Estimates, from a fitted model

Columns: ML-estimated band-gap energy [eV]; ML-estimated mean atomic volume [Å³ per atom]; ML-estimated heat of formation [eV/atom]
KGd2AgS4: 2.3 24.3 -1.8
K2Zn3(GeS4)2: 3.2 23.9 -1.0
Fm-3m Rb2SnBr5.33I0.67: 2.2 35.6 -1.4
TlAlTe2: 1.3 30.8 -0.52
CsIn0.9Al0.1Se2: 2.6 35.6 -1.1
NaSbP1.9Tl0.1S6: 2.4 23.7 -0.52
R-3m Bi0.85Sb1.15Te3: 0.16 32.5 -0.14
CrSI: 1.2 25.0 -0.75